# Values estimated by a neural network for materials that may not exist (not simulated directly)

With ML-r2SCAN+rVV10, we obtain for Bi2ONI (space group I-4m2) a hole effective mass of 0.9 m_e.